Near room temperature, the ML-estimated total thermal conductivity of K3Bi2I6Br3 is 0.225 W/(m K). The ML-estimated thermal conductivity κ of Ag1 I5 Rb4 equals 0.467 W/(m K). Pt1 Se7 V2 features an ML-estimated thermal conductivity of 2.78 W/(m K). Here, Fe1.98Zn0.02IrO4 has an ML-estimated total thermal conductivity of 0.053 W/(cm K). We study O4 Si1 Ti1 (I41/amd), whose ML-estimated thermal conductivity κ is 0.030 W/(cm K).